Output of a DFT surrogate for materials that may not exist:

Within ML-DFT-r2SCAN, scandium nickel phosphide (Sc4NiP) (space group P4/mcc, #124) is found to have an unscreened Drude ħω_p of 2.25 eV.